## Ti2MoRu (Cmmm)
ML-r²SCAN results
interband ε2 (1.5 eV): 27.9

## Mg5Ni6Al (Immm)
ML-r²SCAN results
interband ε2 (1.5 eV): 16.5

## orthorhombic In5La6 (Immm, orthorhombic)
ML-r²SCAN results
interband ε2 (1.5 eV): 28.6

## trigonal In4LaSrGe4 (P-3m1, trigonal)
ML-r²SCAN results
interband ε2 (1.5 eV): 20.5

## monoclinic NiGeP3 (Cc, monoclinic)
ML-r²SCAN results
interband ε2 (1.5 eV): 14.9

## trigonal Ru5Ge (P-3m1, trigonal)
ML-r²SCAN results
interband ε2 (1.5 eV): 56.5

## HfTi10NbZn12 (Pmmn)
ML-r²SCAN results
interband ε2 (1.5 eV): 27.6

## trigonal Fe2GaYSi6 (P-31m, trigonal)
ML-r²SCAN results
interband ε2 (1.5 eV): 22.0